Within ML-r²SCAN+rVV10, K₂PtCl₄(100) grown on BaMg₂Bi₂(101̄1) is found to have a minimum atom–atom distance between film and substrate of 2.54 Å. Within ML-r²SCAN+rVV10, tetragonal SnO$_2$ (110) covered by tetragonal LaOCl (001), lattice match 2 is found to have a minimum atom–atom distance between film and substrate of 2.54 Å. monoclinic TaON (100) covered by cubic GaP (100) was studied in ML-r²SCAN+rVV10, where its minimum atom–atom distance between film and substrate equals 1.93 Å. Within ML-r²SCAN+rVV10, cubic LaS (100) covered by rhombohedral MoS$_2$ (0001) is found to have a minimum atom–atom distance between film and substrate of 2.94 Å.